Crystal	Space group	System	Method	Remark	Result
Mn29Al9In7Co10Ir21	P6/mmm	(11-21) surface	ML-r2SCAN meta-GGA	-	surface energy σ 1.90 J m-2
monoclinic NaBeAsO₄	#15	-	ML-r2SCAN meta-GGA	-	average lattice thermal conductivity κ_L at 300 K without isotope scattering (Boltzmann transport equation, r2SCAN) 3.8 W/m-K
tetragonal Sr₂CrTaO₆	#87	oxygen diffusion via vacancies, ion charge: -2, path: the easiest	ML-HSE06 on a learned potential's paths	-	barrier height for migration 0.90 eV
tetragonal Nb₂Ru₃Mo₄	#139	(100) slab	ML-r2SCAN meta-GGA	-	vacuum work function 4.07 eV
4H-SiC(0001̄) covered by VCoSi	-	-	ML-r²SCAN with HSE06 band edges	this method failed a lab check	Schottky barrier Φ_n 1.45 eV
rhombohedral U₂RuPt₆W₇	#166	-	ML-r2SCAN meta-GGA	-	modulus of elasticity in shear 110 GPa
monoclinic La₇Ru₅	#12	-	ML-r2SCAN meta-GGA	-	modulus of elasticity in shear 16.4 GPa
GaSb₀.₃₇₅P₀.₆₂₅/Ga₀.₃₁₂₅Al₀.₆₈₇₅As heterojunction, (001) orientation, at the in-plane lattice constant of GaP	-	-	ML-HSE06+SOC	this method failed a lab check	conduction band offset (Al₀.₆₈₇₅Ga₀.₃₁₂₅As relative to GaP₀.₆₂₅Sb₀.₃₇₅) -0.13 eV
Al₀.₇₅In₀.₂₅P/In₀.₁₂₅Al₀.₆₂₅Ga₀.₂₅P heterojunction, (001) orientation, at the in-plane lattice constant of GaAs	-	-	ML-HSE06+SOC	this method failed a lab check	valence band offset (In₀.₂₅Al₀.₇₅P relative to In₀.₁₂₅Al₀.₆₂₅Ga₀.₂₅P) -0.12 eV
triclinic C₂₄H₂₁F₂NO₃	#1	-	ML-r²SCAN+rVV10	-	m_e* 9.1 m_e
SiAs2	Pbam	V on As's site	ML-HSE06 hybrid DFT	further charges may be stable	ε(-/0) − E_v 0.91 eV
orthorhombic Fe₅Sn	#65	Fe_Sn + Sn_Fe antisite pair, charge: 0	ML-r2SCAN meta-GGA	-	defect formation energy E_form of a closely spaced antisite pair 0.31 eV
9R-barium metasilicate	-	phosphorus-for-silicon substitution (P_Si), growth conditions giving the lowest defect formation energy	ML-r²SCAN with HSE06 band edges	further charges may be stable	defect formation enthalpy with the Fermi energy at midgap 1.13 eV
triclinic K₃PuNi₃Ge₃O₁₂	#2	-	ML-HSE06 hybrid DFT	-	predicted energy gap 2.77 eV
AgGaTeSe	I212121	neutral Se vacancy, Se-rich	ML-r²SCAN+rVV10	-	formation energy 2.40 eV
AlWSiHfOx glass (Al:W:Si:Hf = 38:29:18:15)	-	-	ML-r²SCAN+rVV10	a learned potential made the glass	density ρ 4.84 g/cm³
triclinic C₂₂H₂₆Br₂CuN₂O₄	#2	-	ML-r2SCAN meta-GGA	-	average lattice thermal conductivity κ_L at 300 K without isotope scattering (Boltzmann transport equation, r2SCAN) 1.38 W/m-K
HfV3Se6	P-1	Hf migration by the interstitial mechanism, charge: 2, path: the easiest	ML-r²SCAN+rVV10 on a learned potential's paths	-	barrier height for migration 1.38 eV
orthorhombic YbPdSn₂	#63	-	ML-r2SCAN meta-GGA	-	bare plasma frequency ω_pl 3.91 eV
bilayer MgGa2Se4	-	-	ML-r²SCAN+rVV10	this method failed a lab check	separation energy per unit area 0.246 J m-2
monoclinic erbium pentaphosphate (ErP₅O₁₄)	#15	-	ML-HSE06 hybrid DFT	4f levels left out	predicted energy gap 7.67 eV
orthorhombic Ca₅Ni₂Au₃Pb₅	#44	neutral lead vacancy (V_Pb), lead chemical potential at its upper limit	ML-r2SCAN meta-GGA	-	formation energy 1.63 eV
tetragonal holmium oxytelluride (Ho₂O₂Te)	#139	(101) slab	ML-r2SCAN meta-GGA	4f levels left out	ionisation energy 3.74 eV
B12O15N2	R32	-	ML-r²SCAN, quasi-harmonic to first order	-	mean linear thermal expansion coefficient at 300 K from r2SCAN 8.0 ×10⁻⁶ K⁻¹